MgTa₂O₆ (P4₂/mnm), (3 1 0) facet, from the bulk band edges by ML-r2SCAN+U => ionization potential 7.82 eV
LiSr₂MnN₄ (P2₁/m), (1 0 2̄) facet, from the bulk band edges by ML-hybrid DFT (HSE06) => ionization potential 3.22 eV